Calculated results with some random noise added

## C [Fd-3m], first-neighbour pair formed by Si occupying one C site and a single C interstitial
approximate HSE06 results
pair binding energy at total charge 0: 1.26 eV